Estimates, from a fitted model

# ML-estimated elastic constant C44 [gigapascals]; ML-estimated formation enthalpy [eV/at.]; ML-estimated Young's modulus [GPa]; ML-estimated Debye temperature θ_D [K]; ML-estimated room-temperature thermal conductivity [W/(m K)]
Al₂Ge₃Mg₃O₁₂ | 86 -2.75 216 665 4.30
Bi₀.₉₈Sb₀.₀₂ | 13.0 0.00 35.6 120 9.5
FeLi₆O₄ | 49.9 -1.96 126 677 4.73
Al₂B | 33.2 -0.10 160 628 164
Al0.8Pt3.2 | 95 -0.58 219 266 20.6
Ge₀.₇₃Sn₀.₂₇ | 47.3 0.03 88 299 7.4
Ta3Bi7 | 28.6 -0.03 84 172 6.7
AsB₂Mo₅ | 142 -0.34 333 466 22.4
PbTi₀.₂Hf₀.₈O₃ | 59 -2.69 133 316 1.41
Er₆Ga₃PS₁₆ | 35.7 -1.68 85 289 1.35
I₅Li₂Sc | 8.3 -1.40 23.5 152 0.73
FINi | 8.0 -1.21 41.0 197 3.61
CGe | 178 0.12 368 741 536
EuV | 16.3 0.10 44.8 177 7.1
BaK₂O₂ | 18.4 -1.94 52 274 2.00
Sb7Pd3 | 27.5 -0.35 95 226 12.7
PdTl | 33.8 -0.29 76 187 41.7
Ag₅Zr | 52 -0.07 116 245 21.3
Cl₆GdRb₃ | 6.4 -2.41 21.5 168 0.96
Al₀.₂₄Si₀.₅₆Fe₆.₃₂W₀.₈₈ | 124 -0.08 221 402 9.7
Ag₂Ti | 52 -0.03 112 277 40.3
Mo₀.₃₁Ru₀.₆₉ | 130 -0.04 363 450 31.3
HoMn2B2C | 97 -0.51 260 520 10.7
TmNi10Ge2 | 84 -0.36 205 391 10.8
Mo₃S₅.₈₆Se₁.₁₄ | 19.8 -0.85 84 295 18.2
BaF₃K | 15.2 -3.67 49.2 281 2.42
AsHf₂ (No. 139) | 70 -0.92 182 264 11.3
Ir₀.₉Re₀.₁ | 266 -0.07 569 408 87
Br₃Cl₆Pr₂Sb | 11.6 -1.92 27.0 171 0.461
Ge₇Zr₃ | 79 -0.64 193 415 17.2
Ti0.95Se0.05 | 62 -0.15 128 385 10.5
ordered Ba₀.₇₅Ca₀.₂₅F₂ | 25.9 -4.20 73 315 2.63